Machine-learning estimates, not calculations

A vacancy of O next to interstitial Cu in bixbyite In2O3 (Ia-3) was studied in ML-predicted HSE06, where its binding energy for v_O^{2+} + Cu_i^{+} → (v_O-Cu_i)^{3+} (positive if bound) equals -0.33 eV.

A complex of a Te atom occupying an O lattice site and a missing O atom in MgO (Fm-3m) was studied in surrogate HSE06, where its binding energy for Te_O^{2+} + v_O^{2+} → (Te_O-v_O)^{4+} (positive if bound) equals -0.19 eV.